a-HfO2 covered by NbPt, with 4.5 interfacial O atoms per nm² | ML-DFT (r2SCAN) (remark: a learned potential made the glass; this method failed a lab check) | effective work function 4.43 eV
VGaMgO4 [P4_1, #76], (110) surface plane, from the bulk band edges | ML-hybrid DFT (HSE06) | ionization potential 5.61 eV
In [I4/mmm], dilute Ni solute | ML-DFT (r2SCAN) | heat of solution from its element 0.95 eV
LuSi/GaN(0001) interface | ML-DFT (r2SCAN) | interface energy 0.12 J/m²
Ba4Li2Sn2As3P3 [C2] | ML-r2SCANh (remark: without LO-TO splitting) | highest zone-center phonon 373 cm-1
P0.25C0.35N0.4 glass (2.787 g/cm3) | ML-r2SCAN+rVV10 (remark: a learned potential made the glass) | Young's modulus 263 GPa
Ga7SnPd24 [P1], neutral Ga vacancy, Ga-rich | ML-DFT (r2SCAN) | formation energy 2.76 eV
Hf2TiGe2 [P4/mbm], (111) surface | ML-DFT (r2SCAN) | work function 4.24 eV